Machine-learning estimates for known or invented materials (not simulated directly).

When Bi10Ce4Pt3Rh3 (space group No. 6) is calculated with ML-r2SCAN, from the Fermi surface, the average unscreened plasma frequency is 2.15 eV.
When NbWRhIr (space group I-4m2) is calculated with ML-r2SCAN, the Drude plasma frequency is 7.34 eV.
We ran ML-r2SCAN on HfRh4Sb3Sr2 (space group No. 1) and found that its Drude plasma frequency is 2.24 eV.
When Zr12Ti2In5Sn5 (space group C2/m) is calculated with ML-r2SCAN, the Drude plasma frequency is 1.99 eV.
We ran ML-r2SCAN on CaPd2YZn4 (space group No. 146) and found that its Drude plasma frequency is 4.18 eV.
We ran ML-r2SCAN on CdSbS3 (space group Pnma) and found that its Drude plasma frequency is 1.88 eV.
When InTc2 (space group R-3m) is calculated with ML-r2SCAN, the Drude plasma frequency is 5.06 eV.
We ran ML-r2SCAN on Mg2Sc4In3Ga (space group P3) and found that its Drude plasma frequency is 2.50 eV.
When Cu2Mg3Pt (space group No. 164) is calculated with ML-r2SCAN, the Drude plasma frequency is 7.32 eV.
When In10La2Mg3Ti (space group No. 107) is calculated with ML-r2SCAN, the Drude plasma frequency is 3.49 eV.
When Cr6Ga2Rh4V15Zn5 (space group No. 139) is calculated with ML-r2SCAN, the Drude plasma frequency is 2.08 eV.
We ran ML-r2SCAN on MgRu2Y3 (space group No. 123) and found that its Drude plasma frequency is 4.46 eV.
We ran ML-r2SCAN on C2Co2LaY (space group No. 8) and found that its Drude plasma frequency is 1.56 eV.
When AuPt3S4Y2 (space group No. 115) is calculated with ML-r2SCAN, the Drude plasma frequency is 3.23 eV.
When GaMn2Nb (space group No. 225) is calculated with ML-r2SCAN, the Drude plasma frequency is 4.40 eV.
When SrMgPt (space group P4/nmm) is calculated with ML-r2SCAN, the Drude plasma frequency is 3.77 eV.
When As2AuS2 (space group No. 43) is calculated with ML-r2SCAN+rVV10, the Drude plasma frequency is 2.31 eV.
We ran ML-r2SCAN on Ca2IrLa2 (space group No. 12) and found that its Drude plasma frequency is 2.17 eV.
When Co7GaN2 (space group No. 123) is calculated with ML-r2SCAN, the Drude plasma frequency is 2.77 eV.
When SSc6Si3 (space group No. 11) is calculated with ML-r2SCAN, the Drude plasma frequency is 1.52 eV.
When Al6Co5Cu6Hf (space group No. 139) is calculated with ML-r2SCAN, the Drude plasma frequency is 3.44 eV.
We ran ML-r2SCAN on CaCu3S4 (space group No. 215) and found that its Drude plasma frequency is 2.75 eV.
When Ga5Te3 (space group Cmcm) is calculated with ML-r2SCAN+rVV10, the Drude plasma frequency is 3.33 eV.
We ran ML-r2SCAN on B3Nb2Ta2 (space group No. 187) and found that its Drude plasma frequency is 4.21 eV.